Surrogate-model predictions

## α-Al2O3, complex of substitutional La on the Al site and Ga occupying one Al site at nearest-neighbour separation
ML-predicted HSE06 results
remark: shallow levels aren't counted
ε(0/-2) − E_V: 7.32 eV